Machine-learning estimates, not calculations

chromium tetraboride (100) on Co₂MnGa(110); estimated r2SCAN+rVV10; work of separation: 4.6 J/m²
R-3m As(0001) on Pm-3m CsHgF3(100); estimated r2SCAN+rVV10 (remark: this method failed a lab check: work of separation); work of separation: 0.64 J/m²
cadmium cyanamide (01-12) on barium peroxide (110); estimated r2SCAN+rVV10; work of separation: 0.61 J/m²
NbGa₃(001) on Cu₃Au(111); estimated r2SCAN+rVV10; work of separation: 2.8 J/m²
YCu₅(0001) on Ba₅Ta₄O₁₅(0001); estimated r2SCAN+rVV10 (remark: this method failed a lab check: work of separation); work of separation: 0.95 J/m²
iron(100) on trivanadium silicide (100); estimated r2SCAN+rVV10; work of separation: 4.46 J/m²
hafnium(0001) on scandium trialuminide (111); estimated r2SCAN+rVV10; work of separation: 3.27 J/m²
Fm-3m Ni(110) on I-42d CuInTe2(001); estimated r2SCAN+rVV10 (remark: this method failed a lab check: work of separation); work of separation: 2.21 J/m²
ruthenium diboride (001) on gallium borate (10-14); estimated r2SCAN+rVV10 (remark: this method failed a lab check: work of separation); work of separation: 1.38 J/m²
KErTe₂(10-11) on SrAgP(10-10); estimated r2SCAN+rVV10; work of separation: 0.75 J/m²
TiRu(110) on niobium gallium carbide (0001); estimated r2SCAN+rVV10; work of separation: 5.16 J/m²
niobium arsenide (103) on niobium(100); estimated r2SCAN+rVV10; work of separation: 3.55 J/m²
tantalum hemicarbide (10-10) on sodium iodide (100); estimated r2SCAN+rVV10 (remark: this method failed a lab check: work of separation); work of separation: 0.95 J/m²
nickel antimonide (10-10) on iridium monosilicide (011); estimated r2SCAN+rVV10; work of separation: 1.68 J/m²
hafnium diselenide (0001) on magnesium selenide (100); estimated r2SCAN+rVV10; work of separation: 0.27 J/m²
Fm-3m Li2S(110) on Cmcm Sr2Ta2O7(010); estimated r2SCAN+rVV10; work of separation: 1.06 J/m²
tantalum dioxide (100) on Zr₂Se(010); estimated r2SCAN+rVV10; work of separation: 2 J/m²
P63/mmc WS2(0001) on I-42d AgAlTe2(103); estimated r2SCAN+rVV10; work of separation: 0.22 J/m²
PtCoO₂(0001) on yttrium monoselenide (100); estimated r2SCAN+rVV10; work of separation: 4.48 J/m²
copper germanium telluride (121) on cubic cadmium selenide (110); estimated r2SCAN+rVV10 (remark: this method failed a lab check: work of separation); work of separation: 0.45 J/m²
dinickel silicide (001) on indium(101); estimated r2SCAN+rVV10; work of separation: 2.44 J/m²
I41/a SrMoO4(001) on Pnma YScO3(100); estimated r2SCAN+rVV10; work of separation: 1.14 J/m²
zinc cyanamide (110) on Y₃TaO₇(110); estimated r2SCAN+rVV10; work of separation: 1.05 J/m²
molybdenum(110) on iron trigallide (001); estimated r2SCAN+rVV10 (remark: this method failed a lab check: work of separation); work of separation: 3.87 J/m²